- hexagonal tungsten telluride (WTe2) (space group P6_3/mmc, #194), H interstitial (H_i), at the chemical potential limit most favorable to the defect: ML-r2SCAN+rVV10 with HSE06 band edges (remark: further charges may be stable) defect formation energy of the +1 charge state for EF at the valence band edge 0.56 eV